Machine-learning estimates, not calculations

| formula | space group | system | method | remark | result |
|---|---|---|---|---|---|
| sapphire (Al2O3) | - | Sc on the Al sublattice with F occupying one O site as its nearest neighbour | ML-estimated HSE06 | shallow levels aren't counted | -1/-3 charge-state transition energy above the VBM 7.59 eV |
| beta-Ga2O3 | C2/m | nearest-neighbor pair of a vacant Ga site and a vacancy on the Ga site | ML-estimated HSE06 | shallow levels aren't counted | -4/-5 charge-state transition energy above the VBM 2.89 eV |
| HfO2 | Pca21 | Se on O's site next to a vacancy of Hf | ML-estimated HSE06 | shallow levels aren't counted | -2/-4 level, VBM-referenced 3.19 eV |
| wurtzite AlN | - | As_N-Al_i pair | ML-HSE06 | shallow levels aren't counted | transition level above valence band (+3/+1) 3.49 eV |
| α-quartz SiO2 | - | Na_i-Na_i complex | surrogate HSE06 | shallow levels aren't counted | ε(+2/0) − E_V 5.13 eV |
| wurtzite GaN | P63mc | Na at a site normally held by Ga in the first coordination shell of Ba at a site normally held by Ga | ML-HSE06 | shallow levels aren't counted | +1/0 thermodynamic level (from VBM) 0.75 eV |
| Hf0.5Zr0.5O2 in hafnia's polar orthorhombic form, with Hf and Zr in alternate (001) planes | - | complex of a Sc_Hf substitution and an extra, interstitial N atom | ML-estimated HSE06 | shallow levels aren't counted | position of the +3/+2 level above the VBM 0.86 eV |
| ceria (CeO2) | - | V_Ce-V_O pair | ML-estimated HSE06 | shallow levels aren't counted | transition level for +1/0 relative to the VBM 1.19 eV |
| anatase TiO2 | - | Ti_i defect directly beside a single Si atom replacing O | ML-predicted HSE06 | shallow levels aren't counted | energy of the +4/+2 transition above the valence band top 2.78 eV |
| zinc-blende SiGe | F-43m | Pd on Ge's site next to Sn on Ge's site, an ordered alloy | ML-HSE06 | shallow levels aren't counted | 0/-1 ionization level above the VBM 0.62 eV |
| C-type Y2O3 | - | As_O-W_Y complex | ML-predicted HSE06 | shallow levels aren't counted | +1/0 level, VBM-referenced 3.39 eV |
| B4 ZnO | - | Nb_Zn substitutional defect and Na on the Zn sublattice on neighbouring sites | ML-HSE06 | shallow levels aren't counted | +1/0 ionization level above the VBM 2.49 eV |
| zinc-blende GaAs | - | complex of a magnesium atom occupying a gallium site and tantalum at a gallium site | surrogate HSE06 | shallow levels aren't counted | energy of the +1/0 transition above the valence band top 0.87 eV |
| MgO | Fm-3m | interstitial H next to interstitial vanadium (V, which isn't a vacancy) | ML-HSE06 | shallow levels aren't counted | transition level above valence band (+2/+1) 4.07 eV |
| 3C-SiC | F-43m, #216 | substitutional boron on the silicon site next to substitutional vanadium on the carbon site | ML-DFT-HSE06 | shallow levels aren't counted | (+/0) level relative to the valence band maximum 0.82 eV |
| rhombohedral LaAlO3 | - | first-neighbour pair formed by the Sb-on-Al substitution and a single Ta atom replacing Al | ML-HSE06 | shallow levels aren't counted | transition level above valence band (+1/0) 4.8 eV |
| diamond (C) | - | vacancy of C next to interstitial N | ML-estimated HSE06 | shallow levels aren't counted | thermodynamic charge transition level (-1/-2) from the valence band 4.64 eV |
| zinc-blende ZnS | - | Cd_Zn substitutional defect next to Ti occupying one Zn site | ML-estimated HSE06 | shallow levels aren't counted | (+1/0) level measured from the valence band maximum 2.12 eV |
| monoclinic ZrO2 | - | F_O-In_Zr pair | ML-HSE06 | shallow levels aren't counted | E(+1/0) − E_VBM 0.34 eV |
| bixbyite Sc2O3 | - | Ta_Sc-N_i pair | surrogate HSE06 | shallow levels aren't counted | ε(+3/+1) referenced to the valence band edge 1.88 eV |
| bixbyite In2O3 | - | Hf_In-Mn_In pair | ML-HSE06 | shallow levels aren't counted | +2/+1 level relative to the VBM 1.1 eV |
| zinc-blende GaP | F-43m | manganese interstitial beside selenium in place of one phosphorus atom | ML-predicted HSE06 | shallow levels aren't counted | location of ε(+1/0) above the valence band edge 1.78 eV |
| fluorite CaF2 | - | nitrogen replacing a fluorine atom next to scandium substituting for calcium | surrogate HSE06 | shallow levels aren't counted | 0/-1 level, VBM-referenced 4.43 eV |
| 2H-WSe2 | P63/mmc | Nb_W-Ta_W pair | surrogate HSE06 | shallow levels aren't counted | E(-1/-2) − E_VBM 0.4 eV |